Estimated by a model fitted to DFT

surrogate r2SCAN run on bcc Mo, F_Mo–V_Mo pair finished: migration barrier = 1.14 eV
ML-estimated r2SCAN run on SiO2 in P3221, -2 state of Ge_i, α-quartz finished: diffusion barrier = 1.01 eV
ML-predicted HSE06 run on orthorhombic Si2N2O, Y_i with charge +1 finished: migration barrier = 0.93 eV
ML-estimated r2SCAN run on SrTiO3, interstitially diffusing Ni [+2], tetragonal finished: migration enthalpy = 1.93 eV
estimated r2SCAN run on SnO2 in P42/mnm, diffusing Fe interstitials with charge +3, rutile finished: hopping barrier for long-range diffusion = 0.58 eV
estimated r2SCAN run on crystalline InGaZnO4, with Ga and Zn ordered in rows, interstitial Si with charge 0 finished: migration barrier = 0.85 eV
estimated r2SCAN run on CdTe in F-43m, +2 state of the interstitial W atom, zinc-blende finished: migration barrier = 1.02 eV
ML-predicted HSE06 run on TiO2 in I41/amd, I on interstitial sites [+1], anatase finished: activation energy for migration = 1.09 eV
estimated r2SCAN run on cuprite Cu2O, Au(i)^+1 finished: long-range migration barrier = 0.55 eV
estimated HSE06 run on ZrSiO4 in I41/amd, Cl_O–V_O complex with charge +3, zircon-type finished: rate-limiting migration barrier = 2.85 eV
surrogate r2SCAN run on HfO2 in P21/c, Fe interstitial with charge 0, monoclinic finished: kinetic barrier to long-range diffusion = 2.34 eV
ML-estimated r2SCAN run on GaN in P63mc, H_i in the -1 charge state, wurtzite finished: diffusion barrier = 1.7 eV